formula, space group, functional, static ε_r
cubic Ba2TmRuO6, I-43m, ML-PBE0, 25
cubic Tl2VBSe7, P213, ML-r2SCAN, 19
monoclinic Ac2Zr2TaNbO12, P2, ML-PBE0, 23
rhombohedral CrMo31O48, R3, ML-r2SCAN+U and HSE06, 12
orthorhombic BaCu2Se2, -, ML-r2SCAN, 16
trigonal Rb3ScV2O8, P-3m1, ML-r2SCAN, 13
monoclinic AlV7O16, C2/c, ML-r2SCAN+U and HSE06, 22
TlY(SO4)2, P-3m1, ML-r2SCAN, 11
tetragonal Mg2SnGeAs4, I-4, ML-r2SCAN, 12
monoclinic CaMnO2, C2/m, ML-r2SCAN+U and HSE06, 18
triclinic CAS2, P-1, ML-r2SCAN, 7
orthorhombic Si3Ge2Se6S4, Fdd2, ML-r2SCAN and r2SCAN+rVV10, 6.2
SrSc2O4, Fd-3m, ML-r2SCANh, 16
triclinic Ge(HfO3)(O2), P1, ML-r2SCAN+U+rVV10 and HSE06, 10
monoclinic VMn3CrO8, Cm, ML-r2SCAN+U and HSE06, 13
Ti3SnO8, P2, ML-HSE06, 44